Surrogate-model predictions

- CuAu<sub>3</sub>(111)/Ca<sub>2</sub>SnO<sub>4</sub>(010) interface: ML-estimated r2SCAN+rVV10 (remark: this method failed a lab check: work of separation) work of separation 1.19 J/m²
- LaSe(100)/Na<sub>4</sub>OI<sub>2</sub>(001) interface: ML-estimated r2SCAN+rVV10 (remark: this method failed a lab check: work of separation) work of separation 0.26 J/m²
- P63/mmc BN(0001) on P-6c2 BaTiSi3O9(0001): ML-estimated r2SCAN+rVV10 work of separation 0.41 J/m²
- P2/c YTaO4(010) on I4/mcm AgAuF4(112): ML-estimated r2SCAN+rVV10 work of separation 0.84 J/m²
- PtAl(110)/V<sub>3</sub>Sb(110) interface: ML-estimated r2SCAN+rVV10 work of separation 5 J/m²
- body-centered cubic W(100)/Cs<sub>2</sub>PbCl<sub>6</sub>(100) interface: ML-estimated r2SCAN+rVV10 (remark: this method failed a lab check: work of separation) work of separation 0.73 J/m²
- GaBO<sub>3</sub>(10-11)/Li<sub>2</sub>Te(110) interface: ML-estimated r2SCAN+rVV10 work of separation 0.88 J/m²
- Au(110)/PtCoO<sub>2</sub>(01-12) interface: ML-estimated r2SCAN+rVV10 work of separation 1.74 J/m²